Approximate values from a learned model for materials that may not exist (not calculations).

At the ML-r²SCAN level, VTl3Se4 [Pnma] shows an isotope-pure κ_ph at T = 300 K, averaged over directions (BTE, r2SCAN) of 0.268 W/(m·K).
At the ML-r2SCAN+rVV10 with HSE06 band edges level, a NiAl(110) [Pm-3m]/AgInSe2(110) [I-42d] Schottky contact (remark: this method failed a lab check) shows an n-SBH of -0.36 eV.